Machine-learning estimates for materials that may not exist:

compound & symmetry & case & theory & remark & result \\
\hline
rhombohedral InZnGa$_{2}$Sc$_{4}$ & R$\bar{3}$m, rhombohedral & - & ML-r²SCAN & - & interband part of Im ε(ω) at a photon energy of 0.5 eV 11.7 \\
orthorhombic YBiBa$_{2}$S$_{5}$ & Cmc2$_{1}$, orthorhombic & - & ML-r2SCAN+rVV10 and r2SCAN & - & infrared intensity I$_{IR}$ of the strongest IR-active phonon 949 km/mol \\
tetragonal ZnCd$_{2}$MgSe$_{4}$ & I$\bar{4}$, tetragonal & at 300 K & ML-r2SCAN+rVV10 & - & lattice thermal conductivity along [001] 5.1 W m⁻¹ K⁻¹ \\
C11H21InO6 & P2/c & - & ML-r2SCAN+rVV10 & - & energy offset of the second conduction band from the first 0.06 eV \\
Ba2RuCoH & P4/mmm & - & ML-r²SCAN & - & ε″(633 nm) 14.6 \\
tetragonal Sr$_{4}$SbAsO & I4mm, tetragonal & Sb-site W (W$_\text{Sb}$) & ML-HSE06 & further charges may be stable & (+1/0) CTL below the CBM 1.14 eV \\
I4/mmm HfH2(101) on P-6m2 ZrN(10-10) & - & - & ML-r2SCAN+rVV10 & - & work function difference (HfH$_{2}$ minus ZrN) -0.89 eV \\
orthorhombic Gd$_{9}$Te$_{2}$ & Cmc2$_{1}$, orthorhombic & - & ML-r²SCAN & - & 66 component of the elastic stiffness tensor in Voigt notation 29.4 GPa \\
Hf3Mg4Ni4Se9 & R3 & - & ML-r2SCAN+U and HSE06 & - & 11 component of the elastic stiffness tensor in Voigt notation 136 GPa \\
tetragonal NiBBi$_{2}$ & I4/mmm, tetragonal & - & ML-r2SCAN+rVV10 & - & DOS at E$_{F}$ 0.414 per eV per atom \\
tetragonal Sn$_{2}$InSr & P4/mmm, tetragonal & - & ML-r²SCAN & - & 44 component of the elastic stiffness tensor in Voigt notation 22.4 GPa \\
orthorhombic FeCN & Pnma, orthorhombic & - & ML-r²SCAN & - & 13 component of the elastic stiffness tensor in Voigt notation 75 GPa \\
Sr3ZnV2O9 & P-3m1 & - & ML-r²SCAN & - & estimated V(∂E$_{g}$^dir/∂V) 0.01 eV \\
hexagonal AlMg$_{3}$B$_{4}$N$_{4}$ & P6/mmm, hexagonal & - & ML-r²SCAN & - & volume per atom 9.83 Å³ per atom \\
monoclinic SnCa$_{3}$Li$_{10}$P$_{2}$O$_{15}$ & C2, monoclinic & - & ML-r2SCAN with spin–orbit coupling & - & spin-orbit-induced spin splitting in the valence band 0.04 meV \\
cubic Sn$_{6}$Nb$_{5}$Zr$_{5}$As$_{2}$ & Fm$\bar{3}$m, cubic & - & ML-r²SCAN & - & interband part of Im ε(ω) at a photon energy of 1.5 eV 24.1 \\